Au3Pd on amorphous Al2O3; ML-DFT-r2SCAN (remark: a learned potential made the glass; this method failed a lab check); effective work function 5.13 eV
AlIn3LiAs3Se2 [P-1]; ML-r2SCAN+rVV10; mean lattice thermal conductivity with one isotope of each element at 300 K by the Boltzmann equation in r2SCAN 6.5 W/(m K)
tetragonal CaHCl(001) on a tetragonal BaHfN2(001) substrate; ML-r2SCAN+rVV10 with HSE06 band edges; valence offset (film less substrate) -4.32 eV
amorphous (ZrO2)0.718(La2O3)0.179(Ta2O5)0.103; ML-r2SCAN+rVV10 (remark: a learned potential made the glass); density 6.21 g/cm³